Neural-network predictions for real and hypothetical materials (not calculations):

When a two-layer InSiTe$_3$ slab is calculated with ML-r²SCAN+rVV10 (remark: this method failed a lab check), the work of separation is 0.260 J/m².
We ran ML-r²SCAN on tetragonal Cu$_5$Te$_2$Ti [No. 139] and found that its bulk modulus is 34.0 GPa.
We ran ML-r²SCAN on amorphous B$_{0.72}$Ge$_{0.28}$O$_x$ (remark: a learned potential made the glass) and found that its static dielectric constant is 4.09.
We ran ML-r²SCAN on crystalline TaZrN$_2$ deposited on a-SiO$_2$ (remark: a learned potential made the glass; this method failed a lab check) and found that its effective work function is 4.40 eV.
We ran ML-r²SCAN on orthorhombic AlCsH$_4$ and found that its mean lattice thermal conductivity with one isotope of each element at 300 K by the Boltzmann equation in r2SCAN is 0.93 W/(m K).
When R-3m Pt2Te3(0001) on F-43m SiGe(110) is calculated with ML-r²SCAN+rVV10 with HSE06 band edges (remark: this method failed a lab check), the electron barrier is 0.70 eV.
When tetragonal Ag$_2$Pd$_5$Y [No. 139] is calculated with ML-r²SCAN, the plasma frequency is 3.96 eV.
When rhombohedral KS$_2$Sm [No. 166] is calculated with ML-r²SCAN+rVV10 (remark: without LO-TO splitting), the top optical phonon is 267 cm⁻¹.
When amorphous Si$_{0.7}$Al$_{0.23}$Y$_{0.07}$O$_x$ is calculated with an ML model of a learned potential, the density is 2.48 g/cm³.
When tetragonal BaHf$_2$O$_7$Zn$_2$ [No. 139] is calculated with ML-r²SCAN, the shear modulus is 79 GPa.
When CsZr2AlSiTe2 [I-4m2] is calculated with ML-r²SCAN+rVV10, the bulk modulus is 49.5 GPa.
We ran ML-HSE06+SOC on Ga$_{0.6875}$Al$_{0.3125}$As/Hg$_{0.1875}$Zn$_{0.8125}$S$_{0.375}$Se$_{0.625}$ (substrate: In$_{0.375}$Ga$_{0.625}$P(001)) (remark: this method failed a lab check) and found that its hole barrier from the first layer into the second is 0.73 eV.
We ran ML-r²SCAN with hybrid band edges on amorphous Ca0.7Sc0.3O1.15 on GaN (remark: a learned potential made the glass; this method failed a lab check) and found that its electron barrier is 1.36 eV.
We ran ML-RPBE on the (0001) surface of rhombohedral FeO$_{24}$Sb$_3$V$_6$ [No. 146] and found that its adsorption energy of H by RPBE is -0.84 eV.
When the (10$\bar{1}$2) surface of hexagonal Mo$_4$RhZr$_9$ [No. 194] is calculated with ML-r²SCAN, the work function is 3.53 eV.
When the (011) surface of monoclinic Bi$_2$O$_{11}$S$_4$ [No. 14] (from the bulk band edges) is calculated with ML-HSE, the ionization potential is 7.72 eV.